## Zn$_3$PdPt$_4$ [#139]
ML-r²SCAN results
bulk modulus K: 203 GPa

## Sc6Ge4B2Ir3 [Cc]
ML-r²SCAN results
bulk modulus K: 133 GPa

## Y$_2$Cu$_7$ [#166]
ML-r²SCAN results
bulk modulus K: 111 GPa

## Ba$_6$Sc$_3$Sb$_2$Ir$_4$O$_6$ [#139]
ML-r²SCAN results
bulk modulus K: 83 GPa

## Ti3C2N [P-3m1]
ML-r²SCAN results
bulk modulus K: 275 GPa

## Mg2Pb6Se7S [R-3m]
ML-r2SCAN+rVV10 results
bulk modulus K: 56 GPa

## Mg2CoMoO6 [#12]
ML-r2SCAN+U results
bulk modulus K: 149 GPa

## Ag$_7$Cu$_8$Al$_{16}$S$_{32}$Br [#35]
ML-r²SCAN results
bulk modulus K: 74 GPa

## Zr4MnGa3Pd3Ru4Au [I-4m2]
ML-r²SCAN results
bulk modulus K: 180 GPa

## LiThCdP$_2$Au$_2$ [#123]
ML-GGA-PBEsol results
bulk modulus K: 95 GPa

## Cs$_4$Cu$_6$O$_5$ [#176]
ML-r2SCAN+U results
bulk modulus K: 19.7 GPa

## MgPtGa$_4$ [#63]
ML-r2SCAN+rVV10 results
bulk modulus K: 91 GPa